Estimated by a model fitted to DFT

formula & method & work of separation [J/m²] \\
\hline
Li(100) (Im$\bar{3}$m) deposited on Ir$_{4}$Si$_{5}$(001) (P2$_{1}$/m) & estimated r²SCAN+rVV10 & 2.4 \\